Machine-learning estimates for known or invented materials (not first-principles results):

Calculations on amorphous ITZO (In:Zn:Sn = 62:24:14) with ML-r²SCAN+rVV10 (remark: a learned potential made the glass) yield a density of 6.63 g/cm³.
Calculations on amorphous Sn16.9In12.8Zn6.4Hf1.5O62.4 with ML-r²SCAN+rVV10 (remark: a learned potential made the glass) yield a density of 6.73 g/cm³.
Calculations on amorphous Sc25.1In5.9Ga4.3Sn3.9O60.8 with ML-r²SCAN+rVV10 (remark: a learned potential made the glass) yield a density of 4.82 g/cm³.
Calculations on amorphous Ag51Zn40Sn9 oxide with ML-r²SCAN+rVV10 (remark: a learned potential made the glass) yield a density of 6.76 g/cm³.
With ML-r²SCAN+rVV10, we obtain for amorphous Nb26.7La2.6O70.7 (remark: a learned potential made the glass) a density of 4.41 g/cm³.
Calculations on amorphous La52Al48 oxynitride with 38% N with ML-r²SCAN+rVV10 (remark: a learned potential made the glass) yield a density of 5.12 g/cm³.
With ML-r2SCAN, we obtain for amorphous cobalt-aluminum (89 at.% Co and 11 at.% Al) (remark: a learned potential made the glass) a density of 8.21 g/cm³.
With ML-r2SCAN, we obtain for amorphous zirconium-titanium-magnesium (59 at.% Zr, 27 at.% Ti and 14 at.% Mg) (remark: a learned potential made the glass) a density of 5.44 g/cm³.
With ML-r²SCAN+rVV10, we obtain for amorphous Mg23K13.5In13.5O50 (remark: a learned potential made the glass) a density of 4.04 g/cm³.
With ML-r2SCAN, we obtain for amorphous iron-tungsten-cobalt-boron (49 at.% Fe, 27 at.% W, 13 at.% Co and 11 at.% B) (remark: a learned potential made the glass) a density of 11.75 g/cm³.
With ML-r²SCAN+rVV10, we obtain for amorphous Si20B11.5Sr5.6O62.9 (remark: a learned potential made the glass) a density of 2.57 g/cm³.
With ML-r²SCAN+rVV10, we obtain for amorphous Si76B15Al9 oxynitride with 56% N (remark: a learned potential made the glass) a density of 2.69 g/cm³.